Estimated by a model fitted to DFT

1. α-Al2O3 (space group R-3c), Br on O's site next to Ti on Al's site: ML-predicted HSE (remark: shallow levels aren't counted) (+/2+) level relative to the valence band maximum 3.54 eV
2. HfO2 (space group Pca21), B on Hf's site next to Sn on Hf's site: estimated HSE (remark: shallow levels aren't counted) (+/2+) level relative to the valence band maximum 0.56 eV
3. 4H-SiC (space group P63mc), As on Si's site next to interstitial Cl: estimated HSE (remark: shallow levels aren't counted) (0/2+) level relative to the valence band maximum 1.89 eV
4. w-AlN, pair made of a Na dopant on an Al site and an O dopant on a N site: ML-predicted HSE (remark: shallow levels aren't counted) (0/+) level relative to the valence band maximum 0.65 eV
5. cubic CaF2, pair made of an As dopant on a F site and a Ni interstitial defect: ML-HSE (remark: shallow levels aren't counted) (4+/5+) level relative to the valence band maximum 1.71 eV
6. alpha-quartz SiO2 (space group P3221), Sn on Si's site next to a vacancy of O: ML-estimated HSE (remark: shallow levels aren't counted) (-/0) level relative to the valence band maximum 6.23 eV
7. A-La2O3, pair made of a Re dopant on a La site and a Re dopant on a La site: surrogate HSE (remark: shallow levels aren't counted) (4-/2-) level relative to the valence band maximum 4.85 eV
8. molybdenite (MoS2) (space group P6_3/mmc), pair made of a Ga dopant on a S site and a S vacancy: surrogate HSE (remark: shallow levels aren't counted) (2-/-) level relative to the valence band maximum 1.23 eV
9. wurtzite GaN (space group P6_3mc), pair made of an In dopant on a Ga site and a Cl interstitial defect: estimated HSE (remark: shallow levels aren't counted) (0/+) level relative to the valence band maximum 2.3 eV
10. diamond cubic Si, pair made of a Cr interstitial defect and an O interstitial defect: surrogate HSE (remark: shallow levels aren't counted) (0/+) level relative to the valence band maximum 1.13 eV
11. diamond (C), pair made of N at a substitutional site and a Mn interstitial defect: ML-HSE (remark: shallow levels aren't counted) (0/+) level relative to the valence band maximum 3.23 eV
12. wurtzite ZnO (space group P63mc), Be on Zn's site next to Ta on Zn's site: ML-predicted HSE (remark: shallow levels aren't counted) (+/2+) level relative to the valence band maximum 2.23 eV